# Output of a DFT surrogate for possibly hypothetical materials (not simulated directly)

| Crystal | Space group | Functional | Result |
|---|---|---|---|
| orthorhombic Sc2OSe2 | Immm | ML-r²SCAN and r²SCAN+rVV10 | clamped-ion dielectric permittivity ε(∞) 7.55 |
| triclinic Nb2Ti6LiNaO18 | P-1 | ML-DFT (r2SCAN) | clamped-ion dielectric permittivity ε(∞) 4.84 |
| SnGeS2 | Pmc21 | ML-r²SCAN and r²SCAN+rVV10 | clamped-ion dielectric permittivity ε(∞) 12.0 |
| RaCa3W4O12F8 | P-1 | ML-hybrid DFT (HSE06) | clamped-ion dielectric permittivity ε(∞) 2.94 |
| orthorhombic CrTiO4H | Pmc2_1 | ML-HSE06, on the structure from r²SCAN+U | clamped-ion dielectric permittivity ε(∞) 4.71 |
| cubic PtAs2O7 | Pa-3 | ML-DFT (r2SCAN) | clamped-ion dielectric permittivity ε(∞) 4.29 |
| cubic CdCaS2 | Fd-3m | ML-DFT (r2SCAN) | electronic contribution to the dielectric constant from r2SCAN 5.72 |
| triclinic Ce2AsPO9 | P1 | ML-hybrid DFT (HSE06) | clamped-ion dielectric permittivity ε(∞) 3.74 |
| triclinic Cd3U2Mg3Se6O8 | P-1 | ML-DFT (r2SCAN) | clamped-ion dielectric permittivity ε(∞) 6.53 |
| hexagonal AcBr3 | P6_3/m | ML-hybrid DFT (HSE06) | clamped-ion dielectric permittivity ε(∞) 3.72 |
| monoclinic Sn3HfO8 | P2_1 | ML-r²SCAN+U and r²SCAN+U+rVV10 | clamped-ion dielectric permittivity ε(∞) 4.16 |
| orthorhombic CaBaSiO4 | P2_12_12_1 | ML-DFT (r2SCAN) | electronic contribution to the dielectric constant from r2SCAN 3.21 |
| monoclinic Ag2IF·H2O | P2_1 | ML-r²SCAN and r²SCAN+rVV10 | clamped-ion dielectric permittivity ε(∞) 4.50 |
| tetragonal CsYB4H16 | I4_1/a | ML-hybrid DFT (HSE06) | clamped-ion dielectric permittivity ε(∞) 2.40 |
| monoclinic TaGa2O5 | P2_1/c | ML-hybrid DFT (HSE06) | clamped-ion dielectric permittivity ε(∞) 4.18 |
| monoclinic Ca2LiN15 | C2 | ML-DFT (r2SCAN) | clamped-ion dielectric permittivity ε(∞) 3.06 |
| cubic K2TeSe3 | P2_13 | ML-hybrid DFT (HSE06) | clamped-ion dielectric permittivity ε(∞) 4.50 |
| monoclinic HfNi3O5 | Cm | ML-hybrid DFT (HSE06) | clamped-ion dielectric permittivity ε(∞) 4.35 |
| Sm2MgSiO6 | P21/c | ML-hybrid DFT (HSE06) | clamped-ion dielectric permittivity ε(∞) 3.82 |
| orthorhombic InBi2AgSe5 | Cmc2_1 | ML-DFT (r2SCAN) | electronic contribution to the dielectric constant from r2SCAN 11.6 |
| tetragonal AlGaSb2 | I-42d | ML-r²SCAN and r²SCAN+rVV10 | clamped-ion dielectric permittivity ε(∞) 12.1 |
| cubic HgS | F-43m | ML-DFT (r2SCAN) | clamped-ion dielectric permittivity ε(∞) 11.3 |
| hexagonal SiAsPO7 | P6_3/m | ML-DFT (r2SCAN) | clamped-ion dielectric permittivity ε(∞) 2.79 |
| trigonal Bi3Li4SbSe8 | P31m | ML-hybrid DFT (HSE06) | clamped-ion dielectric permittivity ε(∞) 10.7 |
| monoclinic LaRbSiS4 | P2_1 | ML-hybrid DFT (HSE06) | clamped-ion dielectric permittivity ε(∞) 4.15 |
| monoclinic Fe4Mn2Y6O15 | Cm | ML-r²SCAN+U | clamped-ion dielectric permittivity ε(∞) 4.96 |
| Th3SnO8 | P2 | ML-DFT (r2SCAN) | clamped-ion dielectric permittivity ε(∞) 4.47 |
| triclinic Zr5Hf5Ca2Sr2N16 | P-1 | ML-DFT (r2SCAN) | clamped-ion dielectric permittivity ε(∞) 8.2 |
| trigonal InAsO4 | P3_121 | ML-hybrid DFT (HSE06) | clamped-ion dielectric permittivity ε(∞) 2.89 |
| BaMg2(BTe3)2 | P-1 | ML-DFT (r2SCAN) | clamped-ion dielectric permittivity ε(∞) 6.18 |
| triclinic V3Ba3K2CsO12 | P1 | ML-DFT (r2SCAN) | electronic contribution to the dielectric constant from r2SCAN 3.20 |
| tetragonal Ga3In2Cu3P2S6 | P-4m2 | ML-DFT (r2SCAN) | electronic contribution to the dielectric constant from r2SCAN 8.5 |